Estimated by a model fitted to DFT

Task: estimate the ML-estimated HSE06 result for F on O's site next to Fe on Hf's site in HfZrO4 (space group Pc) (an ordered alloy).
Answer: binding energy (positive if they attract) (F_O(+1) + Fe_Hf(-1) → F_O–Fe_Hf(0)) 0.35 eV